Neural-network predictions for real and hypothetical materials.

ML-DFT-r2SCAN run on Ba-Au-Ga-Bi compound Ba₂Au₄Ga₃Bi in R-3, rhombohedral finished: reflectance (633 nm) = 61 %
ML-DFT-r2SCAN run on Fe-Ga-Mg compound Fe₄GaMg₄ in I4/mmm, tetragonal finished: reflectance (633 nm) = 56 %